Surrogate-model predictions

Compound & Space group & Case & Functional & Remark & Result \\
\hline
zincblende SiGe & F-43m, cubic & defect pair of a Ge-on-Si antisite defect and Li in an interstitial position, ordered alloy & ML-estimated HSE & - & pairing energy (E$_F$ at the CBM, isolated defects minus complex) 0.07 eV \\
Si & - & defect pair of La at a substitutional site and Co in an interstitial position & ML-estimated HSE & - & pairing energy (La$_{Si}$[+1] + Co$_{i}$[+1] → (La$_{Si}$-Co$_{i}$)[+2], isolated defects minus complex) 0.42 eV \\
rutile TiO$_2$ & - & Zr$_{i}$ diffusion, 2+ charge state & surrogate r²SCAN & - & migration barrier 1.68 eV \\
wurtzite AlN & P63mc & Be on Al's site next to Ta on Al's site & ML-HSE & - & pairing energy (Be$_{Al}$[-1] + Ta$_{Al}$[+1] → (Be$_{Al}$-Ta$_{Al}$)[0], isolated defects minus complex) 0.75 eV \\
alpha-quartz SiO$_2$ & - & defect pair of Ca on the Si site and Hf on the Si site & estimated HSE & shallow levels aren't counted & (+1/+2) defect level above the top of the valence band 0.13 eV \\
tetragonal TiSrO$_3$ & - & defect pair of Al on the Sr site and C on the Ti site & ML-predicted HSE & - & pairing energy (Al$_{Sr}$[0] + C$_{Ti}$[-2] → (Al$_{Sr}$-C$_{Ti}$)[-2], isolated defects minus complex) 0.27 eV \\
fluorite-type CaF$_2$ & - & Ge$_{i}$ diffusion, 4+ charge state & ML-HSE & - & migration barrier 2.41 eV \\
BN & F-43m, cubic & defect pair of Cu on the B site and a B vacancy & surrogate HSE & - & pairing energy (Cu$_{B}$[-1] + V$_{B}$[-2] → (Cu$_{B}$-V$_{B}$)[-3], isolated defects minus complex) 0.28 eV \\
ZrHfO$_4$ & Pc, monoclinic & defect pair of Ti on the Zr site and W on the Hf site, ordered alloy & estimated HSE & - & pairing energy (E$_F$ at the CBM, isolated defects minus complex) -0.79 eV \\
tetragonal ZrO$_2$ & - & Ti$_{i}$ diffusion, neutral charge state & surrogate r²SCAN & - & migration barrier 1.98 eV \\
monoclinic HfO2 & P21/c & Nb on Hf's site next to Zr on Hf's site & surrogate HSE & shallow levels aren't counted & (-1/0) defect level above the top of the valence band 4.5 eV \\
beta-Si$_3$N$_4$ & - & defect pair of S on the N site and H in an interstitial position & estimated HSE & - & pairing energy (E$_F$ at the CBM, isolated defects minus complex) -0.27 eV \\
rhombohedral AlLaO$_3$ & - & defect pair of Re on the La site and Zr on the La site & ML-HSE & - & pairing energy (Re$_{La}$[-3] + Zr$_{La}$[0] → (Re$_{La}$-Zr$_{La}$)[-3], isolated defects minus complex) 0.56 eV \\
4H-SiC & P63mc & Te on Si's site next to interstitial O & ML-HSE & - & pairing energy (neutral defects, isolated defects minus complex) 1.9 eV \\
zinc-blende GaP & F-43m & As on Ga's site next to Zn on Ga's site & ML-estimated HSE & - & pairing energy (E$_F$ at midgap, isolated defects minus complex) 0.45 eV \\
cuprite Cu$_2$O & - & W$_{i}$ diffusion, 2+ charge state & ML-predicted r²SCAN & - & migration barrier 0.91 eV \\
CuAu-I ordered GaInAs$_2$ & P-4m2, tetragonal & defect pair of F on the As site and Mo on the In site, ordered alloy & estimated HSE & - & pairing energy (neutral defects, isolated defects minus complex) 0.61 eV \\
beta-Ga$_2$O$_3$ & C2/m, monoclinic & defect pair of C on the O site and a Ga vacancy & ML-HSE & - & pairing energy (C$_{O}$[+4] + V$_{Ga}$[-3] → (C$_{O}$-V$_{Ga}$)[+1], isolated defects minus complex) 6.07 eV \\
GaN & - & defect pair of Ba on the Ga site and Mn on the Ga site & ML-estimated HSE & - & pairing energy (Ba$_{Ga}$[+1] + Mn$_{Ga}$[+1] → (Ba$_{Ga}$-Mn$_{Ga}$)[+2], isolated defects minus complex) 0.61 eV \\
HfSiO4 & I41/amd & P migration by the vacancy mechanism, zircon-type, on O's site, paired with a vacancy of O, charge -1 & ML-HSE & - & migration barrier 4.13 eV \\
cubic diamond (C) & - & defect pair of Ga at a substitutional site and Ni in an interstitial position & estimated HSE & shallow levels aren't counted & (-1/0) defect level above the top of the valence band 3.58 eV \\
cubic Sc$_2$O$_3$ & Ia-3, cubic & defect pair of Zn on the Sc site and C in an interstitial position & ML-HSE & shallow levels aren't counted & (0/+1) defect level above the top of the valence band 3.42 eV \\
ZnGaInO$_4$ & P2/m, monoclinic & defect pair of an In-on-O antisite defect and P on the Ga site, ordered alloy & ML-predicted HSE & shallow levels aren't counted & (-1/+1) defect level below the bottom of the conduction band 0.14 eV \\
wurtzite BeO & P6$_3$mc, hexagonal & defect pair of Te on the O site and an O vacancy & estimated HSE & shallow levels aren't counted & (-2/-1) defect level below the bottom of the conduction band 1.7 eV \\